Estimates, from a fitted model

Columns: ML-estimated optical dielectric constant; ML-estimated thermal conductivity [W/(m K)]
ordered NdRbS$_{6.5}$Te$_{1.5}$: 5.8, 0.81
CoGa$_{4}$P$_{12}$: 12.8, 5.5
WNiS$_{4}$: 12.0, 5.9
KCoMo$_{2}$O$_{8}$ (P$\bar{3}$m1, trigonal): 3.68, 2.62
YbH$_{3}$: 7.3, 5.2
KNbTiO5: 4.21, 2.04
K2Cr6In2HgSe14: 8.0, 1.14
Ta$_{2}$GeO$_{5}$: 6.2, 2.48
LiCo$_{0.95}$Mn$_{1.05}$O$_{4}$: 5.3, 4.10
Ga$_{3}$TlBr$_{10}$: 3.54, 0.54
Fe2Zn3Ge3S12 (Ia-3d): 6.2, 2.24
W$_{3}$Zn$_{2}$Y$_{2}$O$_{14}$: 4.36, 2.61
NaSbBrF$_{9}$: 2.17, 0.99
La0.31Y0.69VO4: 3.93, 6.2
Hf$_{2}$La$_{2}$Se$_{2}$O$_{5}$: 5.3, 3.14
Sr$_{0.97}$Zn$_{0.03}$O: 3.47, 5.3
Dy2Zr2O7 (Fd-3m): 4.23, 1.92
AuI$_{3}$: 10.7, 0.71
Sn0.1Ge0.9Sb2Te4: 47.1, 0.70
MnP0.2As1.8O7: 3.74, 4.49
NaGaSe2: 5.4, 1.62
CoFeNaF$_{6}$: 2.22, 2.77
CoTeMoS$_{6}$: 10.0, 2.39
Cd$_{3}$Mn$_{2}$O$_{7}$: 6.2, 2.30